{"formula": "WNiIO6", "sg": "P21/c", "xc": "ML-r2SCAN", "estimated band gap [eV]": 1.73}
{"formula": "BeO (10-10)/tetragonal BaTiO3 (100) junction", "xc": "ML-r²SCAN+rVV10", "remark": "this method failed a lab check", "work of separation [J/m²]": 1.31}
{"formula": "Mn", "sg": "I-43m", "case": "dilute Ni solute", "xc": "ML-r2SCAN", "heat of solution from its element [eV]": -0.53}
{"formula": "amorphous Sb7Te17Se76", "xc": "ML-r²SCAN with HSE06's shift", "remark": "a learned potential made the glass; this method failed a lab check", "estimated Tauc gap [eV]": 1.00}
{"formula": "Cu2MgSnTe3S", "sg": "Pmn21", "xc": "ML-HSE06", "estimated band gap [eV]": 0.92}
{"formula": "R-3m CsICl2(0001) on R3m GeTe(11-20)", "xc": "ML-r²SCAN+rVV10", "remark": "this method failed a lab check", "work of separation [J/m²]": 0.24}
{"formula": "LaGa2–InP (001) interface", "xc": "ML-r²SCAN with HSE06 band edges", "remark": "this method failed a lab check", "electron barrier [eV]": 0.08}
{"formula": "Mg4CdTe5", "sg": "P21", "xc": "ML-r²SCAN+rVV10", "hole mass [m_e]": 1.10}
{"formula": "AgAl2F7", "sg": "Imma", "case": "Al-on-F antisite defect (AlF)", "xc": "ML-HSE06", "remark": "further charges may be stable", "transition level above valence band (0/-1) [eV]": 3.78}
{"formula": "CsK2Ho(PO4)2", "sg": "P-3m1", "case": "substitutional Zr impurity at the Ho site (ZrHo)", "xc": "ML-r²SCAN with HSE06 band edges", "remark": "further charges may be stable; 4f levels left out", "transition level above valence band (+1/0) [eV]": 5.06}
{"formula": "TmAgW2O8", "sg": "C2/m", "xc": "ML-r²SCAN+U", "remark": "4f levels left out", "estimated band gap [eV]": 3.33}
{"formula": "BiYTe3(100)", "sg": "P21/m", "case": "from the bulk band edges", "xc": "ML-HSE06", "ionization potential [eV]": 5.55}
{"formula": "amorphous Si72Hf18Mo10 oxide", "xc": "ML-r²SCAN with HSE06's shift", "remark": "a learned potential made the glass; this method failed a lab check", "estimated Tauc gap [eV]": 4.66}
{"formula": "Rb2RaSn2Te4", "sg": "C2/m", "xc": "ML-r²SCAN+rVV10", "hole mass [m_e]": 0.69}
{"formula": "KVCl6", "sg": "C2/c", "xc": "ML-r²SCAN+rVV10", "static permittivity": 15.7}
{"formula": "Mg2TiGeAs4(102)", "sg": "I-4", "xc": "ML-r²SCAN+rVV10", "surface energy [J/m²]": 0.84}